* BaMgLaBi$_{2}$ (space group #2): ML-DFT-r2SCAN unscreened Drude plasma energy 1.70 eV
* Ca3ScAl16Zn8Si4 (space group I4/mmm): ML-DFT-r2SCAN unscreened Drude plasma energy 4.14 eV
* Ca$_{2}$Sc$_{6}$Rh (space group #136): ML-DFT-r2SCAN unscreened Drude plasma energy 1.75 eV
* K$_{2}$YPd$_{5}$As$_{2}$ (space group #139): ML-DFT-r2SCAN unscreened Drude plasma energy 3.11 eV